Q: What does ML-RPBE give for the YCu4Al8 (101) surface (No. 139)?
A: The CO adsorption energy (RPBE) is -0.80 eV.

Q: What does ML-r2SCAN meta-GGA give for Cu2MgV2O8 (No. 12)?
A: The m_h* is 6.6 m_0.

Q: What does ML-RPBE give for the YZn4Ge2 (101) surface (No. 12)?
A: The RPBE ΔE_ads(*Cl) is -1.45 eV.

Task: estimate the ML-r2SCAN, quasi-harmonic to first order result for Ta2Cu2B3 (No. 63).
Answer: α_V/3 at 300 K (r2SCAN) 7.0 ppm/°C

Q: What does ML-r2SCAN meta-GGA give for Ru and Au on each other's sites in Ta2RuAu (No. 123) (charge: 0)?
A: The swap energy ΔE_swap for two nearby atoms is -0.10 eV.

Q: What does ML-r2SCAN meta-GGA give for the (10-1) surface of AgCu3Zr2O6 (P21/c)?
A: The γ_surf is 0.79 J/m^2.

Q: What does ML-HSE06 + spin-orbit coupling give for GaAs0.625P0.1875Sb0.1875/Si0.65625Ge0.34375 on Si(001) (remark: this method failed a lab check)?
A: The VBM of GaAs0.625P0.1875Sb0.1875 relative to Si0.65625Ge0.34375 is 0.37 eV.

Q: What does ML-r2SCAN with HSE06 band edges give for Mo at the vanadium position in V2O5 (No. 9) (optimal growth conditions for forming the defect) (remark: further charges may be stable)?
A: The formation energy for E_F in the middle of the band gap is -1.05 eV.